Estimated by a model fitted to DFT

With ML-predicted r2SCAN+rVV10, we obtain for P63/mmc PtSb(10-10) on R-3m Ca2PI(0001) (remark: this method failed a lab check: work of separation) a work of separation of 0.2 J/m². Calculations on the monoclinic Ir4Si5(001)/hexagonal Tb(10-10) interface with ML-predicted r2SCAN+rVV10 yield a work of separation of 4.05 J/m². Calculations on the orthorhombic Zr3AlN(001)/hcp Er(10-10) interface with ML-predicted r2SCAN+rVV10 yield a work of separation of 2.7 J/m². With ML-predicted r2SCAN+rVV10, we obtain for the rhombohedral LiPb(10-11)/GdFeO3-type SrRuO3(010) interface a work of separation of 2.87 J/m². With ML-predicted r2SCAN+rVV10, we obtain for Pnma Cr3C(001) on Fm-3m TaC(100) a work of separation of 4.22 J/m². Calculations on the cubic HfRu(100)/cubic BaMoO3(100) interface with ML-predicted r2SCAN+rVV10 yield a work of separation of 3.36 J/m². With ML-predicted r2SCAN+rVV10, we obtain for the cubic LaSb(100)/cubic TaN(100) interface a work of separation of 1.32 J/m². With ML-predicted r2SCAN+rVV10, we obtain for the tetragonal CoPt(001)/tetragonal Nb4O5(101) interface a work of separation of 2.67 J/m².